Machine-learning estimates, not calculations

| crystal | functional | work of interfacial separation [J/m^2] |
|---|---|---|
| ZrRu (110) grown on V2GaC (0001) | surrogate r2SCAN+rVV10 | 4.54 |